{"formula": "FrKTl2O4", "sg": "R-3m", "xc": "ML-r2SCAN", "electronic permittivity": 5.1}
{"formula": "copper cadmium germanium selenide (Cu2CdGeSe4)", "sg": "I-4", "xc": "ML-r2SCANh", "electronic permittivity": 10}